Datasheet — PdY
ML-estimated formation enthalpy ........ -0.9 eV/atom
Reminder to self: ML-estimated Debye temperature θ_D of ErCoGe5 = 309 kelvin.
A: Nb4Ca5O15 has an ML-estimated static dielectric constant ε_s of 26.
The reference value for the ML-estimated bulk modulus of Cs3Sb2Os6O22 is 109 GPa.
Right, the ML-estimated band gap energy of Sr3SbO4 is 2.08 eV.
As discussed, the ML-estimated bulk modulus of Pd2W3O is 293 GPa.
Using CuErBaSe3? Its ML-estimated direct gap is 2.32 eV.
The ML-estimated fusion temperature characteristic of KNaBr2 is 939 K.
The reference value for the ML-estimated refractive index of Fe3Eu3Si2O13 is 2.1.
fwiw the ML-estimated bulk modulus of LaScS3 is 90 gigapascals
Likewise, PbZr0.72Ti0.28O3 possesses an ML-estimated static dielectric constant of 86.
CoErRbO3 (RT): ML-estimated volume per atom V₀ = 16.5 Å³
For Rb12SiRuN5OF7: ML-estimated atomic volume Ω ≈ 19.32 Å³
Under ambient conditions, SnAg (Pm-3m, No. 221) has an ML-estimated formation enthalpy of 0.03 eV per atom.
The ML-estimated band gap of SrSc2Te4 is 1.01 electron volts.
Under ambient conditions, SiTeSe4 has an ML-estimated thermal conductivity of 0.55 W/(m K).